ML estimates (not calculations)

Within ML-r2SCAN+rVV10 on a learned potential's paths, As migration by the interstitial mechanism in GeAs (C2/m) (path: the easiest) is found to have a migration energy ΔEm of 0.30 eV.
Within ML-r²SCAN, YFe6Ge6 (Cmcm) (remark: without LO-TO splitting) is found to have a top zone-centre optical mode of 314 cm⁻¹.
Within ML-r2SCAN+rVV10 with HSE06 band edges, B on S's site in CaB2S4 (Cc) (remark: further charges may be stable) is found to have an E(0/-) - E_VBM of 2.16 eV.
Within ML-r2SCAN with HSE06's shift, amorphous Ca61Ta27Al12 oxide (remark: a learned potential made the glass; this method failed a lab check) is found to have an estimated E_Tauc of 5.23 eV.
CaTa2O6 (F-43m) was studied in ML-r2SCANh (remark: without LO-TO splitting), where its top zone-centre optical mode equals 922 cm⁻¹.
the Tl (10-10)/1L antimonene junction was studied in ML-r2SCAN+rVV10, where its energy per unit area to separate the interface into unrelaxed slabs equals 0.44 J m-2.
Within ML-DD-RSH-CAM, Pd on Sr's site in Sr3Te2Se (P-3m1) (remark: further charges may be stable) is found to have an E(0/-) - E_VBM of 1.50 eV.
The (010) surface of Na4WO5 (C2/m) was studied in ML-r²SCAN, where its valence band maximum below the vacuum level equals 4.43 eV.
Within an ML model of a learned potential, melt-quenched amorphous Al9Ge31Se60 is found to have a specific mass of 4.26 g/cc.
Within ML-r2SCAN+D3, melt-quenched amorphous Ga22Sb36Se35Si7 (remark: a learned potential made the glass) is found to have an estimated band gap excluding tail states of 1.33 eV.
LiCaLuMgS4 (P2/m) (temperature: 300) was studied in ML-r²SCAN, where its direction-averaged phonon thermal conductivity of the isotopically pure crystal at room temperature from the Boltzmann transport equation with r2SCAN equals 3.4 W m-1 K-1.
Pd and Al on each other's sites in Pd2Ir3Al (P-3m1) (charge: 0) was studied in ML-r²SCAN, where its formation energy of a close antisite pair equals 0.54 eV.
Th3N4 (0001) [R-3m] on AlGaAs2 (001) [P-4m2] [zincblende (100)] was studied in ML-r2SCAN+rVV10 with HSE06 band edges, where its valence-band offset (Th3N4 minus AlGaAs2) equals -0.53 eV.
Within ML-r²SCAN, Ba2InPSe2 (P3m1) is found to have a high-frequency dielectric constant ε∞ (r2SCAN) of 6.59.
the Hg0.4375Mg0.5625S0.375Se0.625/Hg0.125Zn0.25Cd0.625S0.875Te0.125 heterojunction on a (001) MgSe0.875Te0.125 substrate was studied in ML-HSE06 + spin-orbit coupling (remark: this method failed a lab check), where its valence-band offset (Hg0.4375Mg0.5625S0.375Se0.625 minus Hg0.125Zn0.25Cd0.625S0.875Te0.125) equals -0.26 eV.
Within ML-r2SCAN+rVV10, the (11-20) surface of Hf2InCu2GeTe6 (R3m) is found to have a workfunction of 4.61 eV.
Within ML-r²SCAN, TiCoCu (I4mm) is found to have a bulk modulus B of 159 GPa.
the β-In0.5Al0.5GaO3/β-AlGa0.5In0.5O3 heterojunction on a (010) β-Al0.25In0.25Ga1.5O3 substrate was studied in an ML model of a dielectric-dependent hybrid + spin-orbit coupling (remark: this method failed a lab check), where its valence-band offset (β-Al0.5In0.5GaO3 minus β-AlIn0.5Ga0.5O3) equals 0.25 eV.
Within ML-r²SCAN, Ge7ZrO16 (100) (P21/m) is found to have a valence band maximum below the vacuum level of 8.29 eV.
Within ML-r²SCAN, AlIn21Ga8P30 (P-1) is found to have a high-frequency dielectric constant ε∞ (r2SCAN) of 9.6.
Within ML-r2SCAN+rVV10, ZrTeS4 (C2/m) is found to have a bulk modulus B of 33.2 GPa.
Within ML-r²SCAN, Y3CS2 (111) (Fddd) is found to have a workfunction of 2.77 eV.
Cs4SiSnH12 (Pca21) was studied in ML-HSE, where its estimated E_gap equals 3.79 eV.
Hf2Pa3Zn10Au17 (Pmmm) was studied in ML-r²SCAN, where its ΔHf equals -0.39 eV atom⁻¹.